| Compound | Symmetry | Case | Functional | Remark | Valence band maximum below the vacuum level [eV] |
|---|---|---|---|---|---|
| YAlI6 | P-1 | (112) surface, from the bulk band edges | ML-HSE06 | - | 6.93 |
| CHAgO2 | Pccn | (110) face, from the bulk band edges | ML-r²SCAN | - | 5.89 |
| Bi2CdHfO6 | R3 | (02-21) face, from the bulk band edges | ML-HSE06 | - | 6.51 |
| copper(I) bromide (CuBr) | F-43m | (110) face, from the bulk band edges | ML-r²SCAN | - | 5.14 |
| Ca2Sb2O7 | P21 | (10-1) surface, from the bulk band edges | ML-r²SCAN | - | 6.91 |
| ZIS (ZnIn2S4) | I-4 | (101) face, from the bulk band edges | ML-r²SCAN | - | 6.80 |
| SrLi2Se4 | Pmna | (010) face, from the bulk band edges | ML-HSE06 | - | 4.80 |
| Hf3CoRh2Bi3 | Imm2 | (010) surface, from the bulk band edges | ML-r²SCAN | - | 4.18 |
| Ba2TeO5 | C2/m | (100) surface, from the bulk band edges | ML-HSE06 | - | 5.61 |
| KEuSn2Br2Cl5 | P2221 | (010) surface, from the bulk band edges | ML-HSE06 | - | 4.97 |
| As4Se3O3 | P21/m | (10-1) surface, from the bulk band edges | ML-HSE06 | - | 5.71 |
| BiAlWO6 | P312 | (11-20) face, from the bulk band edges | ML-r²SCAN | - | 6.67 |
| CsRb3MgBr6 | R-3c | (10-14) face, from the bulk band edges | ML-r2SCAN+rVV10 | - | 5.90 |
| Ac3SbO7 | P-1 | (101) face, from the bulk band edges | ML-HSE06 | - | 6.29 |
| C6H5O2N | P-1 | (1-10) face, from the bulk band edges | ML-HSE06 | - | 6.12 |
| DySCl | Pmmn | (013) surface, from the bulk band edges | ML-r2SCAN+rVV10 | 4f levels left out | 6.90 |
| Ba2Fe2OSe2F2 | I4/mmm | (101) face, from the bulk band edges | ML-r²SCAN | - | 3.25 |
| Ag3PoPbN3O12 | R-3c | (01-12) face, from the bulk band edges | ML-r2SCAN+rVV10 | - | 6.22 |
| Ca2Mn3O8 | R-3m | (0001) face, from the bulk band edges | ML-r²SCAN | - | 3.25 |
| C8H7PrO9 | P-1 | (001) face, from the bulk band edges | ML-HSE06 | 4f levels left out | 7.18 |
| MnClO4 | Pnma | (011) face, from the bulk band edges | ML-HSE06 | - | 9.45 |
| Sr3AlP3 | P63/m | (10-10) face, from the bulk band edges | ML-r²SCAN | - | 3.36 |
| SrLaAuO3 | Cmcm | (010) face, from the bulk band edges | ML-r²SCAN | - | 4.07 |
| AgSbF6 | Fm-3m | (100) surface, from the bulk band edges | ML-HSE06 | - | 8.93 |
| Bi2TiO5 | Pnma | (112) face, from the bulk band edges | ML-r²SCAN | - | 6.13 |
| PbZnMn(PO4)2 | P-1 | (101) face, from the bulk band edges | ML-r2SCAN+U | - | 6.07 |
| AgMgF3 | Imma | (100) face, from the bulk band edges | ML-HSE06 | - | 7.97 |
| Cd5TeS4 | I4 | (110) surface, from the bulk band edges | ML-r2SCAN+rVV10 | - | 5.55 |
| S2FeO3F | P4/nmm | (001) surface, from the bulk band edges | ML-HSE06 | - | 7.22 |
| SrYScO4 | Pnma | (100) surface, from the bulk band edges | ML-r²SCAN | - | 3.98 |
| RbCs2(OH)3 | P21/m | (100) face, from the bulk band edges | ML-r2SCAN+rVV10 | - | 3.85 |
| Cs2MoS4 | Pnma | (101) surface, from the bulk band edges | ML-r2SCAN+rVV10 | - | 5.62 |